Pd12As5 (space group R32) by ML-r2SCAN+rVV10 => bulk modulus 158 GPa
K2Pb2US6 (space group C2/m) by ML-r2SCAN+rVV10 => bulk modulus 31 GPa
Zr5Ta2Se5 (space group I4/m) by ML-r2SCAN+rVV10 => bulk modulus 104 GPa
AgAlPo2 (space group P-1) by ML-r2SCAN+rVV10 => bulk modulus 24 GPa
PmBa2O6 (space group P-31m) by ML-r2SCAN meta-GGA => bulk modulus 81 GPa
PbMo2O8 (space group I-4) by ML-r2SCAN+U => bulk modulus 58 GPa
CsMn4NCl6 (space group F-43m) by ML-r2SCAN+U+rVV10 => bulk modulus 34 GPa
V2PdAg2N (space group Pmmm) by ML-DFT (PBEsol) => bulk modulus 179 GPa